GaAuS2 [Cc] by ML-r2SCAN meta-GGA -> electronic dielectric constant 6.81
K2Hg3Sn2S8 [C2] by ML-HSE06 hybrid DFT -> electronic dielectric constant 5.00
ZrHfPbO6 [P321] by ML-r2SCAN meta-GGA -> r2SCAN-calculated ε_inf 5.17
Al2Ce8Ca3S18 [I4] by ML-r2SCAN and HSE06 -> electronic dielectric constant 5.47
GaSeBr [Pmn21] by ML-HSEsol -> electronic dielectric constant 4.67
Sc3LaO6 [Pc] by ML-r2SCAN and HSE06 -> electronic dielectric constant 4.30
CaZn2O3 [Cmc21] by ML-r2SCAN meta-GGA -> electronic dielectric constant 3.70
Ba2IOF6 [Cc] by ML-HSE06 hybrid DFT -> electronic dielectric constant 2.63